Surrogate-model predictions

With ML-estimated r2SCAN+rVV10, we obtain for a Ru<sub>7</sub>B<sub>3</sub> (10-10) (P6<sub>3</sub>mc)/LaTe (100) (Fm-3m) stack a work of separation of 2.8 J/m². Calculations on a PdTe (0001) (P6<sub>3</sub>/mmc)/Ti<sub>5</sub>Al<sub>2</sub>C<sub>3</sub> (0001) (R-3m) stack with ML-estimated r2SCAN+rVV10 yield a work of separation of 3.6 J/m². Calculations on P41212 Ti5Si4(001) on Cmc21 Ag2GeS3(100) with ML-estimated r2SCAN+rVV10 (remark: this method failed a lab check: work of separation) yield a work of separation of 2.2 J/m². With ML-estimated r2SCAN+rVV10, we obtain for Pmmn TaNi3(100) on R-3 CaPtF6(01-12) (remark: this method failed a lab check: work of separation) a work of separation of 1.8 J/m².